Surrogate-model predictions

ordered zinc-blende Si₀.₅Ge₀.₅, La diffusing interstitially, q=+3 by surrogate r²SCAN => migration barrier 1.51 eV
3C-silicon carbide, Ni diffusing interstitially, q=+2 by surrogate r²SCAN => migration barrier 2.84 eV
monoclinic hafnia, Pd diffusing interstitially, q=0 by ML-r²SCAN => migration barrier 2.37 eV
zinc-blende boron nitride, Cr diffusing interstitially, q=0 by surrogate r²SCAN => migration barrier 1.89 eV
Si in Fd-3m, Au migration by the interstitial mechanism, diamond-cubic, charge 0 by surrogate r²SCAN => migration barrier 0.31 eV
Ga2O3 in C2/m, N migration by the interstitial mechanism, β-phase, charge 0 by surrogate r²SCAN => migration barrier 1.09 eV
wurtzite zinc(II) oxide, Nb diffusing interstitially, q=+3 by ML-predicted r²SCAN => migration barrier 1.18 eV
monoclinic zirconium dioxide, Mn diffusing interstitially, q=0 by estimated HSE06 => migration barrier 2.49 eV
zinc-blende ZnTe, Te-vacancy-assisted migration of Te-site C, q=-2 by ML-r²SCAN => migration barrier 2.08 eV
β-silicon nitride, vanadium diffusing interstitially, q=+1 by surrogate r²SCAN => migration barrier 0.63 eV
anatase titania, Ti-vacancy-assisted migration of Ti-site Ca, q=-6 by ML-estimated r²SCAN => migration barrier 2.16 eV
TaN in P-6m2, Ni migration by the vacancy mechanism, WC-type, on N's site, paired with a vacancy of N by surrogate r²SCAN => migration barrier 4.32 eV